Machine-learning estimates, not calculations

estimated r²SCAN+rVV10 run on MgCO3(10−14) (calcite structure) covered by Sc(0001) (remark: this method failed a lab check: a work of adhesion's change between two substrates) finished: work of separation = 0.98 J/m²
estimated r²SCAN+rVV10 run on TbHg(111) grown on ZrRu(111) finished: work of separation = 3.58 J/m²
estimated r²SCAN+rVV10 run on ThSe(100) grown on Pt6Si5(001) finished: work of separation = 2.74 J/m²
estimated r²SCAN+rVV10 run on I4/mmm In(001) on Pm-3m Sc3InN(110) finished: work of separation = 1.78 J/m²
estimated r²SCAN+rVV10 run on ThNiSn(110) grown on ZrOS(110) finished: work of separation = 1.44 J/m²
estimated r²SCAN+rVV10 run on TiAlN2(110) [rock salt (100)] grown on ZrC(100) finished: work of separation = 1.6 J/m²
estimated r²SCAN+rVV10 run on ScSe(100) grown on NiSi2(111) finished: work of separation = 1.66 J/m²
estimated r²SCAN+rVV10 run on ZrGe(001) grown on MgTe(10-10) (remark: this method failed a lab check: work of separation) finished: work of separation = 0.81 J/m²